Estimated by a model fitted to DFT

crystal	space group	case	theory	result
polar orthorhombic HfO2	No. 29	Cd atom occupying a Hf lattice site neighboring an Al atom occupying a Hf lattice site (CdHf–AlHf)	surrogate HSE06 hybrid DFT	binding energy (positive if they attract) (Al_Hf(-1) + Cd_Hf(0) → Al_Hf–Cd_Hf(-1)) 1.13 eV
alpha-quartz GeO2	-	W atom occupying a Ge lattice site neighboring a Hf atom occupying a Ge lattice site (WGe–HfGe)	ML-HSE06 hybrid DFT	binding energy (positive if they attract) (between neutral defects) 0.31 eV
θ-Al2O3	C2/m	Ba on Al's site next to Zn on Al's site	estimated HSE06 hybrid DFT	binding energy (positive if they attract) (Ba_Al(+1) + Zn_Al(-1) → Ba_Al–Zn_Al(0)) 0.98 eV
β-Ga2O3	-	Ni interstitial neighboring a Cl atom occupying an O lattice site (Ni(i)–Cl(O))	ML-HSE06 hybrid DFT	binding energy (positive if they attract) (Cl_O(+1) + Ni_i(+1) → Cl_O–Ni_i(+2)) -0.47 eV
4H-SiC	-	Cu interstitial neighboring a Bi atom occupying a Si lattice site (Cu(i)–Bi(Si))	ML-predicted HSE06 hybrid DFT	binding energy (positive if they attract) (Bi_Si(+1) + Cu_i(+1) → Bi_Si–Cu_i(+2)) -0.34 eV
diamond-cubic Ge	No. 227	Zn on a lattice site neighboring Te on a lattice site (ZnGe–TeGe)	ML-predicted HSE06 hybrid DFT	binding energy (positive if they attract) (Te_Ge(+2) + Zn_Ge(-2) → Te_Ge–Zn_Ge(0)) 1.45 eV
α-quartz SiO2	P3221	As on O's site next to B on Si's site	ML-predicted HSE06 hybrid DFT	binding energy (positive if they attract) (As_O(+1) + B_Si(-1) → As_O–B_Si(0)) 3.09 eV
c-Si	-	H interstitial neighboring Se on a lattice site (H(i)–Se(Si))	surrogate HSE06 hybrid DFT	binding energy (positive if they attract) (Fermi level at the valence band's top) 0.33 eV